These calculated values have been blurred a little, so none is exact

Compound; Case; Method; Remark; Hopping barrier for long-range diffusion (in all three dimensions) [eV]
zinc-blende ZnS; Zn-site Li with an adjacent Zn vacancy carrying total charge -3; approximate HSE06; The guest and the vacancy have formal charges of one sign, so they may repel, and be kept together only by the definition; 1.87